Compound  Theory  Remark  Result
non-crystalline Sr0.57Si0.36Ta0.07OxNy (N/(N+O) = 0.35)  ML-DFT-r2SCAN  a learned potential made the glass  estimated gap with tail states 2.62 eV
amorphous As35Ge16Si9Se40  ML-DFT-HSE06  a learned potential made the glass  estimated band gap (tail states excluded) 1.98 eV
non-crystalline Ge13S75Ta12  ML-DFT-HSE06  a learned potential made the glass  estimated band gap (tail states excluded) 2.69 eV
non-crystalline Al2As33Ga6Se59  ML-r2SCAN+D3  a learned potential made the glass  estimated band gap (tail states excluded) 1.65 eV
amorphous Si83Ta9Y8 oxynitride with 25% N  ML-DFT-r2SCAN  a learned potential made the glass  estimated gap with tail states 2.90 eV
non-crystalline Sb12Si32Te56  ML-r2SCAN+D3  a learned potential made the glass  estimated band gap (tail states excluded) 1.31 eV
non-crystalline La0.67Si0.21Mg0.12OxNy (N/(N+O) = 0.2)  ML-DFT-r2SCAN  a learned potential made the glass  estimated gap with tail states 2.95 eV
non-crystalline Ge35S45Se8Si12  ML-DFT-HSE06  a learned potential made the glass  estimated band gap (tail states excluded) 2.32 eV
non-crystalline Ge44Se39Si17  ML-DFT-HSE06  a learned potential made the glass  estimated band gap (tail states excluded) 1.74 eV
a-As6Ga78Sb16  ML-r2SCAN+D3  a learned potential made the glass  estimated band gap (tail states excluded) 1.49 eV
non-crystalline As30Ge15S26Se29  ML-r2SCAN+D3  a learned potential made the glass  estimated band gap (tail states excluded) 1.85 eV
amorphous As22Ge14S41Se23  ML-DFT-HSE06  a learned potential made the glass  estimated band gap (tail states excluded) 2.69 eV
non-crystalline Ge44Sb6Se35Si4Te11  ML-r2SCAN+D3  a learned potential made the glass  estimated band gap (tail states excluded) 1.26 eV
amorphous As82Ti18 oxynitride with 35% N  ML-DFT-r2SCAN  a learned potential made the glass  estimated gap with tail states 1.90 eV
amorphous Al48Si40Sc6Ti6 oxynitride with 26% N  ML-DFT-r2SCAN  a learned potential made the glass  estimated gap with tail states 2.53 eV
amorphous Si49Y43Ti8 oxide  ML-DFT-HSE06  a learned potential made the glass  estimated gap with tail states 4.79 eV